Estimates for ideal, clean interfaces

crystal & method & remark & W$_{sep}$ [J m⁻²] \\
\hline
LuRh$_{2}$ (100)/Ru$_{2}$Si (001) interface & estimated r2SCAN+rVV10 & - & 3.94 \\
P63/mmc Er(10-10) on P2/c NiWO4(120) & estimated r2SCAN+rVV10 & this method failed a lab check: work of separation & 3.94 \\
SrO$_{2}$ (001)/LaBO$_{3}$ (101) interface & estimated r2SCAN+rVV10 & - & 0.62 \\
AlN (11$\bar{2}$0)/ScAlN$_{2}$ (010) [wurtzite (10-10)] interface & estimated r2SCAN+rVV10 & - & 1.75 \\
ErMg (110)/HfH$_{2}$ (101) interface & estimated r2SCAN+rVV10 & - & 2.21 \\
MoP$_{2}$ (111)/TaN (10$\bar{1}$1) (P$\bar{6}$m2) interface & estimated r2SCAN+rVV10 & - & 3.98 \\
Cs (110)/PrPt$_{2}$ (110) interface & estimated r2SCAN+rVV10 & - & 0.96 \\
WC (10$\bar{1}$0)/V$_{3}$B$_{2}$ (100) interface & estimated r2SCAN+rVV10 & - & 6.19 \\
Co$_{2}$MnSi (110)/FePt (101) interface & estimated r2SCAN+rVV10 & - & 3.96 \\
Y$_{2}$BiO$_{2}$ (101)/MoSi$_{2}$ (110) interface & estimated r2SCAN+rVV10 & - & 1.34 \\
Mo$_{5}$Si$_{3}$ (100)/BaMg$_{2}$Bi$_{2}$ (10$\bar{1}$1) interface & estimated r2SCAN+rVV10 & this method failed a lab check: work of separation & 1.65 \\
Bi$_{2}$Te$_{3}$ (0001)/GaSb (111)A interface & estimated r2SCAN+rVV10 & - & 0.42 \\